Values estimated by a neural network (not first-principles results)

[ML-r2SCAN+U] sodium manganese mercury chloride (Na₂MnHgCl₆) (R3): electron effective mass = 0.64 electron masses